Estimates, from a fitted model

For each compound: ML-estimated E_g [electron volts]; ML-estimated heat of formation [eV/atom]; ML-estimated average atomic volume [Å³]
BaNa3Sc5O10, 5.11 -3.32 12.76
orthorhombic KV2Cl3O13 (Ima2, No. 46), 2.79 -0.84 14.99
InP0.97Sb0.03, 1.28 -0.34 25.6
tetragonal KSr4Ga5Se12 (P-421c, No. 114), 2.62 -1.38 27.2
LiNdO2, 5.08 -3.11 12.90
La2CaMoO6, 1.01 -3.18 13.80
NdZrSnNO4, 2.85 -2.71 13.37
RbPSe2, 1.99 -0.68 31.3
MgP2Ge, 2.08 -0.41 21.9
Cs2WO1.6Cl4.4, 2.44 -1.88 28.4
Ca7SnP4Br5.92Cl0.08, 1.86 -1.74 27.8
RbPrGeTe4, 1.14 -0.96 36.5
SrLi4(NdO3)2, 5.18 -2.90 12.26
K0.4Na0.6F, 10.67 -2.97 15.03
CrPb1.97Sn0.03O5, 2.30 -1.53 16.09
AuSTl, 1.35 -0.23 24.9
Cd0.06In0.98Te0.02As0.94, 0.53 -0.27 28.1
Ge0.9Si0.1S2, 3.38 -0.49 24.4
MgTeSe2, 1.27 -0.66 26.5
Ga0.8In0.2Se, 1.87 -0.75 25.2
Ag2SnGeS4, 1.93 -0.35 22.6
tetragonal Al2TeSe4 (I4/m, No. 87), 2.05 -0.77 26.1
triclinic AgLi2(BrO3)3 (P1, No. 1), 3.99 -0.51 14.33
Sc(CuO)3, 2.17 -1.72 12.03